Machine-learning estimates, not calculations

estimated r²SCAN+rVV10 predicts that R-3m KTbS2(10-14) on F-43m GaAs(110) has a work of separation of 0.5 J/m².
estimated r²SCAN+rVV10 predicts that YF$_{3}$(001) with a Sr(001) overlayer (remark: this method failed a lab check: a work of adhesion's change between two substrates) has a work of separation of 0.8 J/m².
estimated r²SCAN+rVV10 predicts that a film of rhombohedral Bi$_{3}$Se$_{4}$(0001) on tetragonal Ta$_{2}$B(101) has a work of separation of 3 J/m².
estimated r²SCAN+rVV10 gives P4/mmm TiAlN2(001) [rock salt (100)] on Fm-3m NaBr(110) (remark: this method failed a lab check: work of separation) a work of separation of 0.6 J/m².
estimated r²SCAN+rVV10 gives a film of TiSi$_{2}$(010) [Fddd] on tetragonal LiOH(001) (remark: this method failed a lab check: work of separation) a work of separation of 0.3 J/m².
estimated r²SCAN+rVV10 predicts that a film of cubic HfW$_{2}$(100) on body-centered cubic Na(100) has a work of separation of 1.6 J/m².
estimated r²SCAN+rVV10 predicts that a film of cubic Ir(110) on rock-salt NbN(100) has a work of separation of 3.9 J/m².
estimated r²SCAN+rVV10 gives TiAl(101) on C(111) (diamond structure) (remark: this method failed its lab check) a work of separation of 2.2 J/m².